Formula & Symmetry & Functional & Shear modulus G [GPa] \\
\hline
RbBaLi$_{5}$MnTe$_{5}$ & R$\bar{3}$m & ML-r²SCAN+rVV10 & 17.1 \\
CuRhPO6 & P-31c & ML-DFT-r2SCAN & 66 \\